crystal, functional, remark, result
Fm-3m ScSb(100) on P21/c SrBiO3(010), ML-r²SCAN+rVV10, -, minimum distance across the interface d_min 1.9 Å
"hexagonal HfB2(11-20)/monoclinic HfO2(10-1) interface, fit 2", ML-r²SCAN+rVV10 with HSE06 band edges, this method failed a lab check, p-type Schottky barrier height 3.9 eV